Estimates for ideal, clean interfaces

{"formula": "tetragonal Si3Ge (112) [diamond structure (110)]/orthorhombic phosphorus (010)", "xc": "estimated r2SCAN+rVV10", "work of separation [J/m²]": 0.6}
{"formula": "monoclinic niobium diarsenide (10-1)/hexagonal technetium (10-10)", "xc": "estimated r2SCAN+rVV10", "work of separation [J/m²]": 3.2}
{"formula": "hexagonal vanadium aluminum carbide (10-10)/cubic AuZn (100)", "xc": "estimated r2SCAN+rVV10", "work of separation [J/m²]": 2.3}
{"formula": "Fm-3m Au(111) on Pnma PtGe(001)", "xc": "estimated r2SCAN+rVV10", "work of separation [J/m²]": 2}
{"formula": "tetragonal tin (100)/orthorhombic zirconium digermanide (010)", "xc": "estimated r2SCAN+rVV10", "work of separation [J/m²]": 1.6}
{"formula": "orthorhombic Y3Ge5 (011)/oP10-CrB4 (101)", "xc": "estimated r2SCAN+rVV10", "work of separation [J/m²]": 2.3}
{"formula": "cubic PdCu3 (100)/cubic Ca3SnO (110)", "xc": "estimated r2SCAN+rVV10", "remark": "this method failed a lab check: work of separation", "work of separation [J/m²]": 1.7}
{"formula": "tetragonal tungsten monoboride (001)/fcc copper (111)", "xc": "estimated r2SCAN+rVV10", "work of separation [J/m²]": 4}
{"formula": "cubic titanium carbide (100)/tetragonal CuBSe2 (110)", "xc": "estimated r2SCAN+rVV10", "remark": "this method failed a lab check: work of separation", "work of separation [J/m²]": 0.7}
{"formula": "hexagonal Hf5Si3 (0001)/trigonal AgScSe2 (10-10)", "xc": "estimated r2SCAN+rVV10", "remark": "this method failed a lab check: work of separation", "work of separation [J/m²]": 2.4}
{"formula": "cubic lanthanum tristannide (111)/cubic FeNi3 (100)", "xc": "estimated r2SCAN+rVV10", "work of separation [J/m²]": 3}
{"formula": "Cmcm CrB(010) on P-31m CaSb2O6(10-12)", "xc": "estimated r2SCAN+rVV10", "remark": "this method failed a lab check: work of separation", "work of separation [J/m²]": 2.6}
{"formula": "P63/mmc Tm(0001) on P-3m1 Ge2Sb2Te5(0001)", "xc": "estimated r2SCAN+rVV10", "remark": "this method failed a lab check: work of separation", "work of separation [J/m²]": 2.1}
{"formula": "cubic strontium sulfide (100)/cubic potassium hexachlorostannate (100)", "xc": "estimated r2SCAN+rVV10", "work of separation [J/m²]": 0.2}
{"formula": "monoclinic scandium disilicate (010)/orthorhombic barium chloride (100)", "xc": "estimated r2SCAN+rVV10", "work of separation [J/m²]": 0.7}
{"formula": "body-centered cubic tungsten (110)/bixbyite-type praseodymium(III) oxide (110)", "xc": "estimated r2SCAN+rVV10", "remark": "this method failed a lab check: work of separation", "work of separation [J/m²]": 1.9}